# A fitted model's guesses (not calculations)

ML-r²SCAN run on MnNa2O12PaPt3 (R3) finished: formation energy with spin-orbit coupling = -1.56 eV/atom